# Properties predicted by machine learning for possibly hypothetical materials

ML-r²SCAN run on CdFS (Cmce), temp. 300 K finished: lattice contribution to the thermal conductivity = 2.31 W m⁻¹ K⁻¹
ML-r²SCAN run on HfFe3Sn (Im-3m) finished: cohesive energy with SOC = 4.62 eV/atom